Q: What does ML-r²SCAN+rVV10 give for the Cu(001)/Al-terminated 211 MAX-structured Ta2AlC(0001) interface (remark: this method failed a lab check)?
A: The work of separation W_sep is 3.73 J m⁻².

Task: estimate the ML-r²SCAN+rVV10 result for Pd(111) on N-ended TaN(0001) (tungsten carbide structure) (remark: this method failed a lab check).
Answer: work of separation W_sep 2.79 J m⁻²

Q: What does ML-r²SCAN+rVV10 give for the Al(111)/CuAl2-structured Ta2Si(101) interface (remark: this method failed a lab check)?
A: The work of separation W_sep is 3.32 J m⁻².

Q: What does ML-r²SCAN+rVV10 give for the Mo(110)/TiSi2(010) (C49 type) interface (remark: this method failed a lab check)?
A: The work of separation W_sep is 4.33 J m⁻².